These calculated values have been blurred a little, so none is exact

monoclinic HfO₂ (P2₁/c), Si_Hf–Zr_Hf by approximate HSE06 -> pair binding energy for Fermi level at the host's own trapped hole's level (positive means attraction) -0.34 eV
θ-Al₂O₃ (C2/m), V_O–Hᵢ by approximate HSE06 (remark: the atom fills the vacancy) -> pair binding energy for EF at midgap (positive means attraction) 2.45 eV
alpha-quartz SiO2 (P3221), S on O's site next to Sn on Si's site by approximate HSE06 (remark: the host may rearrange around S_O–Sn_Si(-1)) -> pair binding energy for S_O⁰ + Sn_Si⁻¹ → (S_O-Sn_Si)⁻¹ (positive means attraction) 1.19 eV